| Crystal | Symmetry | System | Method | Remark | Result |
|---|---|---|---|---|---|
| Hg2O7W2 | P-1, No. 2 | (011)-oriented surface, from the bulk band edges | ML-hybrid DFT (HSE06) | - | valence band maximum below the vacuum level 7.89 eV |
| Ac2GeI2 | R-3m, No. 166 | - | ML-r2SCAN+rVV10 | without LO-TO splitting | ω_max(Γ) 164 cm-1 |
| a-Si21.4Y7.5Al6.8O64.3 | - | - | an ML model of a learned potential | - | ρ 2.94 g/cm^3 |
| film of Au3Mo on a-Al2O3, with 2 O/nm² at the interface | - | - | ML-DFT (r2SCAN) | a learned potential made the glass | unrelaxed Wad 1.53 J m-2 |
| YxBi1−xScO3 (x = 0.5)/KTaxSb1−xO3 (x = 0.5) heterostructure grown on CaSnO3(001) | - | - | an ML model of a dielectric-dependent hybrid + SOC | this method failed a lab check | valence band offset of Y0.5Bi0.5ScO3 with respect to KTa0.5Sb0.5O3 1.43 eV |
| RuB2 on a 3C-SiC(001) substrate | - | - | ML-r2SCAN with HSE06 band edges | this method failed a lab check | Schottky barrier height for electrons 0.55 eV |
| Cu2O4Zr | I41/a, No. 88 | interchange of one Cu atom and one Zr atom, charge: 0 | ML-DFT (r2SCAN) | - | formation energy of a close antisite pair 2.69 eV |
| amorphous Si78Zr22 oxynitride with 15% N | - | - | ML-r2SCAN+rVV10 | a learned potential made the glass | ρ 2.98 g/cm^3 |
| Ag3RhSc3Tl2 | P-62m, No. 189 | - | ML-DFT (r2SCAN) | - | Drude plasma energy ħΩ_p 3.45 eV |
| Pt(111)/B-terminated aluminium diboride-structured AlB2(0001) | - | - | ML-r2SCAN+rVV10 | this method failed a lab check | work of interfacial separation per unit area 4.13 J m-2 |
| BaF6Ge | R-3m, No. 166 | Ge-site As | ML-hybrid DFT (HSE06) | further charges may be stable | E(0/-) - E_VBM 5.61 eV |
| CoF5Rb3 | I4/mcm, No. 140 | (101)-oriented surface | ML-DFT (r2SCAN) | - | valence band maximum below the vacuum level 4.32 eV |
| Ca3O7Ti2 | R32, No. 155 | - | ML-r2SCAN0 | - | optical permittivity ε_opt 4.10 |
| BiO3Ti | R-3, No. 148 | - | ML-r2SCAN, quasi-harmonic to first order | - | r2SCAN-calculated average linear thermal expansivity at T = 300 K 7.7 ppm/°C |
| Fe2InO6Te | R3, No. 146 | - | ML-DFT (r2SCAN) | - | conduction-band effective mass 1.62 m₀ |
| CaNi4Si4 | I4/m, No. 87 | - | ML-DFT (r2SCAN) | - | predicted VBM–CBM gap 0.00 eV |